These calculated values have been blurred a little, so none is exact

According to approximate r2SCAN meta-GGA, diffusion of N-site F via N vacancies in rock-salt zirconium mononitride has a 3D migration barrier of 2.31 eV.
According to approximate r2SCAN meta-GGA, diffusion of Ti-site W via Ti vacancies in rutile titania (q=-2) has an E_mig along [0 0 1] of 2.42 eV.
According to approximate HSE06 hybrid DFT, diffusion of C-site B via C vacancies in 3C-silicon carbide (q=+1) has a 3D migration barrier of 6.06 eV.
According to approximate r2SCAN meta-GGA, La migration by the vacancy mechanism in GaP (F-43m) (zinc-blende, on Ga's site, paired with a vacancy of Ga, charge -3) (remark: The r2SCAN search in 216 sites also met a path whose top is at only about 2.2 eV) has a 3D migration barrier of 2.93 eV.